Formula; Symmetry; Case; Theory; Remark; Result
amorphous tantalum barium oxide (Ta0.63Ba0.37O1.945); -; -; ML-r2SCAN with HSE06's shift; "a learned potential made the glass; this method failed a lab check"; predicted Tauc band gap 5.11 eV
amorphous Sb39Ge6Se29Te26; -; -; ML-r2SCAN with HSE06's shift; "a learned potential made the glass; this method failed a lab check"; predicted Tauc band gap 0.85 eV
monoclinic Na3U3Cu4GeAuS9; P2_1/m; (121) surface; an ML model of the study of adsorption in HSE06 (starting from r2SCAN's structures); -; CO adsorption energy (HSE06) -0.67 eV
Mg3MoO6; P21/c; (11-2) surface; ML-RPBE; -; adsorption energy of atomic oxygen at the GGA-RPBE level 1.98 eV
monoclinic HfCuCsTe3; P2_1/m; -; ML-r2SCAN+rVV10; -; predicted band-gap energy 0.23 eV
amorphous Si76Ta14Y10 oxynitride with 18% N; -; -; ML-HSE06; a learned potential made the glass; predicted bandgap with tail states 4.01 eV
Ca9Zn3Ga4Te18; C2/c; Te migration by the interstitial mechanism, path: the easiest; ML-r2SCAN+rVV10 on a learned potential's paths; -; E_mig 0.55 eV
PdSn4 on InP(110); -; -; ML-r2SCAN; -; interface energy per unit area 0.58 J m⁻²
Li3MgSi4; C2; (10-1) surface; ML-r2SCAN; -; surface energy 0.69 J m⁻²
Fm-3m SrF2(111) on P63/mmc YCuO2(11-20); -; -; ML-r2SCAN+rVV10; this method failed a lab check; separation work 0.86 J m⁻²
film of KBiS2 (10-14) on Au (100); -; -; ML-r2SCAN+rVV10; this method failed a lab check; separation work 1.08 J m⁻²
amorphous S-Ge-Sb (31 at.% Ge and 25 at.% Sb, balance S); -; -; ML-r2SCAN+D3; a learned potential made the glass; energy of formation -0.12 eV/atom